Estimates for ideal, clean interfaces

According to ML-estimated r2SCAN+rVV10, the PrHg (110) (Pm-3m)/NaCl (110) (Fm-3m) interface (remark: this method failed a lab check: work of separation) has an ideal work of separation (W_sep) of 0.79 J m⁻². At the ML-estimated r2SCAN+rVV10 level, a Sn (100) coating on SiO2 (100) (rutile type) (remark: this method failed a lab check: a work of adhesion's change between two substrates) shows a separation work of 0.35 J m⁻². At the ML-estimated r2SCAN+rVV10 level, Ca(001) on N-ended TaN(0001) (tungsten carbide structure) (remark: this method has passed no lab check, and failed one on pairs that react) shows a separation work of 4.12 J m⁻². At the ML-estimated r2SCAN+rVV10 level, Fm-3m YH2(111) on Pm-3n Nb3Au(111) shows an ideal work of separation (W_sep) of 2.45 J m⁻². At the ML-estimated r2SCAN+rVV10 level, Pm-3m YPt3(100) on Cmcm TaB(010) shows an ideal work of separation (W_sep) of 5.45 J m⁻². According to ML-estimated r2SCAN+rVV10, Pnma IrGe(001) on Pm-3m MgPd(100) has an ideal work of separation (W_sep) of 2.93 J m⁻². At the ML-estimated r2SCAN+rVV10 level, the ScPt (110) (Pm-3m)/V3Ge (100) (Pm-3n) interface shows an ideal work of separation (W_sep) of 3.33 J m⁻². At the ML-estimated r2SCAN+rVV10 level, the KN3 (001) (I4/mcm)/RuP2 (101) (Pnnm) interface shows an ideal work of separation (W_sep) of 0.87 J m⁻². According to ML-estimated r2SCAN+rVV10, the ZrS2 (0001) (P-3m1)/Sb2Te2Se (0001) (R-3m) interface has an ideal work of separation (W_sep) of 0.27 J m⁻². According to ML-estimated r2SCAN+rVV10, the Ag (100) (Fm-3m)/ZnRh2O4 (110) (Fd-3m) interface (remark: this method failed a lab check: work of separation) has an ideal work of separation (W_sep) of 1.94 J m⁻². At the ML-estimated r2SCAN+rVV10 level, the SnF4 (001) (I4/mmm)/In4Se3 (010) (Pnnm) interface shows an ideal work of separation (W_sep) of 0.26 J m⁻². At the ML-estimated r2SCAN+rVV10 level, the Ir2P (100) (Fm-3m)/NaLuS2 (10-14) (R-3m) interface (remark: this method failed a lab check: work of separation) shows an ideal work of separation (W_sep) of 1.87 J m⁻². At the ML-estimated r2SCAN+rVV10 level, the Ba2HfS4 (001) (I4/mmm)/K2PtCl6 (111) (Fm-3m) interface shows an ideal work of separation (W_sep) of 0.38 J m⁻². At the ML-estimated r2SCAN+rVV10 level, the Cd (10-10) (P63/mmc)/LaCu2 (10-11) (P6/mmm) interface shows an ideal work of separation (W_sep) of 1.85 J m⁻². At the ML-estimated r2SCAN+rVV10 level, the Hf3Si2 (100) (P4/mbm)/InN (10-10) (P63mc) interface (remark: this method failed a lab check: work of separation) shows an ideal work of separation (W_sep) of 3.23 J m⁻². At the ML-estimated r2SCAN+rVV10 level, the YGe (001) (Cmcm)/LaMg (100) (Pm-3m) interface shows an ideal work of separation (W_sep) of 1.74 J m⁻². According to ML-estimated r2SCAN+rVV10, P63/mmc NbSe2(0001) on Pm-3m TmTl(111) has an ideal work of separation (W_sep) of 1.97 J m⁻². According to ML-estimated r2SCAN+rVV10, P-3m1 SiTe2(0001) on F-43m BN(110) (remark: this method failed a lab check: work of separation) has an ideal work of separation (W_sep) of 0.28 J m⁻². At the ML-estimated r2SCAN+rVV10 level, a Pt (111) coating on aluminium diboride-type YB2 (10−11) (remark: this method has passed no lab check, and failed one on pairs that react) shows a separation work of 4.08 J m⁻². At the ML-estimated r2SCAN+rVV10 level, the ScGe2 (010) (Cmcm)/Nb3Te (110) (Pm-3n) interface shows an ideal work of separation (W_sep) of 4.42 J m⁻². According to ML-estimated r2SCAN+rVV10, the KBr (110) (Fm-3m)/Rb2O (110) (Fm-3m) interface has an ideal work of separation (W_sep) of 0.7 J m⁻². At the ML-estimated r2SCAN+rVV10 level, the MoO2 (100) (P21/c)/AlPO4 (10-10) (P3121) interface (remark: this method failed a lab check: work of separation) shows an ideal work of separation (W_sep) of 1.56 J m⁻². According to ML-estimated r2SCAN+rVV10, the TmIn3 (111) (Pm-3m)/LiO (0001) (P63/mmc) interface (remark: this method failed a lab check: work of separation) has an ideal work of separation (W_sep) of 3.74 J m⁻². According to ML-estimated r2SCAN+rVV10, Fd-3m TiW(111) [bcc (111)] on P63/mmc Al5C3N(0001) (remark: this method failed a lab check: work of separation) has an ideal work of separation (W_sep) of 2.26 J m⁻².